Surrogate-model predictions

Formula, Space group, Case, Functional, Remark, Result
c-Si, -, Cr interstitial defect neighboring a substitutional P impurity, estimated hybrid DFT (HSE06), -, binding energy (positive if they attract) (Fermi level at the conduction band's bottom) 0.16 eV
tetragonal rutile SnO2, -, substitutional In impurity at the Sn site neighboring a substitutional Be impurity at the Sn site, surrogate hybrid DFT (HSE06), -, binding energy (positive if they attract) (Be_Sn(-2) + In_Sn(-1) → Be_Sn–In_Sn(-3)) -0.62 eV
ordered Hf0.5Zr0.5O2, #7, "substitutional W impurity at the Zr site neighboring a substitutional Ta impurity at the Hf site, an ordered alloy", ML-hybrid DFT (HSE06), shallow levels aren't counted, transition level above valence band (+1/0) 4.55 eV
beta-Si3N4, P63/m, Al on Si's site next to interstitial O, ML-hybrid DFT (HSE06), -, binding energy (positive if they attract) (between neutral defects) 0.73 eV
InGaZnO4, #10, "substitutional Mn impurity at the Ga site neighboring a substitutional I impurity at the O site, an ordered alloy", ML-predicted hybrid DFT (HSE06), -, binding energy (positive if they attract) (Fermi level at the valence band's top) -0.85 eV
β-Ga2O3, C2/m, Sr on Ga's site next to interstitial K, ML-hybrid DFT (HSE06), -, binding energy (positive if they attract) (Sr_Ga(0) + K_i(+1) → Sr_Ga–K_i(+1)) 0.33 eV
monoclinic ZrO2, P21/c, In on Zr's site next to Mn on Zr's site, surrogate hybrid DFT (HSE06), shallow levels aren't counted, transition level above valence band (0/-1) 1.31 eV
α-Al2O3, #167, substitutional La impurity at the Al site neighboring a substitutional In impurity at the Al site, ML-predicted hybrid DFT (HSE06), shallow levels aren't counted, transition level below conduction band (+2/+1) 7.77 eV
bixbyite In2O3, -, vacancy on the O sublattice neighboring a substitutional S impurity at the O site, ML-estimated hybrid DFT (HSE06), -, binding energy (positive if they attract) (between neutral defects) 0.46 eV
SiC, F-43m, "S migration by the interstitial mechanism, 3C, charge -2", estimated DFT (r2SCAN), -, migration barrier 1.87 eV
c-BAs, -, vacancy on the B sublattice neighboring a substitutional Cu impurity at the B site, surrogate hybrid DFT (HSE06), shallow levels aren't counted, transition level above valence band (+1/0) 0.17 eV
wurtzite AlN, P63mc, Br on N's site next to interstitial Cl, ML-predicted hybrid DFT (HSE06), -, binding energy (positive if they attract) (between neutral defects) 1.98 eV
baddeleyite-type HfO2, -, O self-interstitial neighboring a substitutional Mg impurity at the Hf site, surrogate hybrid DFT (HSE06), -, binding energy (positive if they attract) (Mg_Hf(-2) + O_i(-2) → Mg_Hf–O_i(-4)) -0.52 eV
CaF2, #225, "interstitial Ta diffusion, fluorite-type, +5 charge state", estimated DFT (r2SCAN), -, migration barrier 3.41 eV
2H-MoS2, -, substitutional Mn impurity at the Mo site neighboring a substitutional C impurity at the S site, ML-predicted hybrid DFT (HSE06), -, binding energy (positive if they attract) (C_S(0) + Mn_Mo(+1) → C_S–Mn_Mo(+1)) 0.26 eV
α-quartz SiO2, -, C interstitial defect neighboring a substitutional As impurity at the Si site, surrogate hybrid DFT (HSE06), -, binding energy (positive if they attract) (Fermi level at mid-gap) 1.96 eV
C, #227, "interstitial Mo diffusion, diamond-cubic, +2 charge state", ML-estimated hybrid DFT (HSE06), -, migration barrier 3.38 eV
Ge, #227, "interstitial W diffusion, diamond-cubic, +3 charge state", ML-predicted DFT (r2SCAN), -, migration barrier 1.26 eV
HfSiO4, #141, substitutional Ta impurity at the Si site neighboring a substitutional Ag impurity at the Hf site, surrogate hybrid DFT (HSE06), -, binding energy (positive if they attract) (Ag_Hf(-1) + Ta_Si(+1) → Ag_Hf–Ta_Si(0)) 0.84 eV
wurtzite GaN, #186, substitutional Sc impurity at the Ga site neighboring a substitutional Nb impurity at the Ga site, estimated hybrid DFT (HSE06), shallow levels aren't counted, transition level above valence band (+1/0) 2.71 eV
h-BN, -, substitutional Ga impurity at the B site neighboring a substitutional F impurity at the N site, ML-estimated hybrid DFT (HSE06), -, binding energy (positive if they attract) (Fermi level at the valence band's top) 1.34 eV
Nb, #229, "diffusion of the B_Nb-V_Nb complex, bcc", ML-estimated DFT (r2SCAN), -, migration barrier 1.17 eV
cubic GaAs, -, vacancy on the As sublattice neighboring a substitutional F impurity at the As site, estimated hybrid DFT (HSE06), shallow levels aren't counted, transition level above valence band (0/-1) 0.95 eV
YOF, #166, "interstitial Te diffusion, rhombohedral, neutral", estimated hybrid DFT (HSE06), -, migration barrier 1.2 eV